Rb₂Ga₃P₃N₃ in No. 2 | ML-DD-r²SCANH with spin-orbit coupling | predicted VBM–CBM gap 2.3 eV
Ni₃Cu/a-HfO₂ | ML-DFT-r2SCAN (remark: a learned potential made the glass; this method failed a lab check) | WF_eff 4.2 eV
Li₄Ta₃NbO₁₂ in No. 146, substitutional Co impurity at the Ta site (CoTa) | an ML model of the study of a defect (r²SCAN, against HSE06's band edges) (remark: further charges may be stable) | defect formation energy at mid-gap under the most favorable growth conditions 1.4 eV
Ba₆AuN in No. 162, (51̄4̄2) facet | ML-DFT-PBEsol | surface energy 0.3 J m⁻²
film of Pt₃Ge (101) (I4/mcm) on AlAsO₄ (0001) (P3₁21) | ML-r²SCAN+rVV10 (remark: this method failed a lab check) | interface separation energy 1.2 J m⁻²
Ni in No. 225, dilute-limit Ru incorporation | ML-DFT-r2SCAN | heat of solution with respect to the pure elemental solute 0.5 eV
Tl₆B₄N₈O₂₁ in No. 4 | ML-DFT-r2SCAN | electronic dielectric constant 3.2
RaSrMgP₂ in No. 36 | ML-DFT-HSE06 | electronic dielectric constant 7.1
CuAu (110) (P4/mmm) contact on 6H SiC (0001)B | ML-r²SCAN+rVV10 with HSE06 band edges (remark: this method failed a lab check) | electron Schottky barrier 1.4 eV
Ta₂MoRe in No. 225 | ML-DFT-r2SCAN | electrical resistivity at 300 K 5 micro-ohm cm
ScB₂ in contact with GaN (0001) | ML-DFT-r2SCAN | interface energy -0.5 J m⁻²
Th₈SbAs₃O₄N₄ in No. 156 | ML-DFT-HSE06 | predicted VBM–CBM gap 0.9 eV